# Neural-network predictions for possibly hypothetical materials (not first-principles results)

With ML-DFT (r2SCAN), we obtain for Pd2B on InAs(001) a specific interfacial energy of 0.54 J/m^2.

With ML-DFT (r2SCAN), we obtain for Mg5Ga2 deposited on AlAs(001) a specific interfacial energy of 0.27 J/m^2.

With ML-DFT (r2SCAN), we obtain for Cu2As on α-Ga2O3(0001) a specific interfacial energy of 1.11 J/m^2.

With ML-DFT (r2SCAN), we obtain for Zr2Pd deposited on InP(110) a specific interfacial energy of -0.89 J/m^2.